Machine-learning estimates, not calculations

Compound, Space group, System, Functional, Remark, Result
tetragonal SrTiO3, -, 1NN complex of the Si_Ti substitutional defect with one Si atom in place of a host Sr atom, ML-estimated HSE06, shallow levels aren't counted, transition level above valence band (+2/0) 3.06 eV
monoclinic ZrO2, P21/c, complex of a single Cr interstitial and Ti occupying one Zr site at nearest-neighbour separation, ML-predicted HSE06, shallow levels aren't counted, energy of the +1/0 transition above the valence band top 3.25 eV
2H-AlN, -, W on Al's site next to Y on Al's site, surrogate HSE06, shallow levels aren't counted, ε(+3/+2) referenced to the valence band edge 1.56 eV
monoclinic HfO2, P21/c, N on O's site next to interstitial Hf, ML-predicted HSE06, shallow levels aren't counted, "+7/+5 level, VBM-referenced 0.61 eV"